These calculated values have been blurred a little, so none is exact

Crystal	Space group	Case	Method	Remark	Pairing energy (> 0 is attractive) for Lu_Hf (q = -1) + Fᵢ (q = 0) ⇌ (Lu_Hf–Fᵢ) (q = -1) [eV]
monoclinic hafnium(IV) oxide	P2₁/c	Lu-for-Hf substitution paired with the F interstitial	approximate hybrid DFT (HSE06)	the host may rearrange around Lu_Hf–F_i(-1); Lu_Hf–F_i can rearrange into a lower defect; the host may rearrange around F_i(0); F_i can rearrange into a lower defect	0.37